Estimated by a model fitted to DFT

When the 1NN complex of the Ca-on-Hf substitution with C on the O sublattice in polar orthorhombic HfO2 is calculated with surrogate HSE06 (remark: shallow levels aren't counted), the transition level above valence band (0/-1) is 3.49 eV. When the Ca_Zr-Cd_Zr pair in monoclinic ZrO2 (space group P21/c) is calculated with ML-predicted HSE06 (remark: shallow levels aren't counted), the transition level for 0/-1 relative to the VBM is 1.04 eV.